Within ML-r2SCAN+rVV10, Pm-3n Mo3Si(110) on Fm-3m SrSe(100) (remark: this method failed a lab check) is found to have an ideal work of separation of 1.4 J/m2.